# Properties predicted by machine learning

formula  symmetry  case  functional  remark  result
melt-quenched amorphous ZnO-Ga$_{2}$O$_{3}$-Sc$_{2}$O$_{3}$ (molar ratio 76.5:11.7:11.7)  -  -  ML-r2SCAN+rVV10  a learned potential made the glass  formation energy E$_{f}$ -2.1 eV per atom
Sc12Mn3AlFe7  Im-3  -  ML-r2SCAN  -  modulus of rigidity 38 GPa
SrTa$_{4}$O$_{11}$(10$\bar{1}$2) (P6$_{3}$22)/Sr$_{3}$GaN$_{3}$(0001) (P6$_{3}$/m)  -  -  ML-r2SCAN+rVV10  this method failed a lab check  work of separation 1.9 J/m^2
Ni(111) on NiSi2(111) (fluorite structure)  -  -  ML-r2SCAN+rVV10  this method failed a lab check  work of separation 3.7 J/m^2
Ca3Si8P14  P21/c  S on P's site, in the growth that favours it most  ML-r2SCAN with HSE06 band edges  further charges may be stable  defect formation energy at mid-gap 1.5 eV
Cs2SO4  Pnma  -  ML-DD-r2SCANH with spin-orbit coupling  -  predicted E$_{gap}$ 9.8 eV
cubic BaMgGa(110)  P2$_{1}$3  -  ML-r2SCAN  -  WF 2.4 eV
CdZnTe$_{2}$(001) (P$\bar{4}$m2) [zincblende (100)]/Sm$_{2}$O$_{2}$Te(103) (I4/mmm)  -  -  ML-r2SCAN+rVV10 with HSE06 band edges  4f levels left out  E$_{v}$(CdZnTe$_{2}$) - E$_{v}$(Sm$_{2}$O$_{2}$Te) 0.3 eV